# Values estimated by a neural network for possibly hypothetical materials

ML-r2SCAN and r2SCAN+rVV10 predicts that monoclinic YAlS₃ (yttrium aluminum sulfide) (P2₁/m) has a reflectance below the gap of 0.143.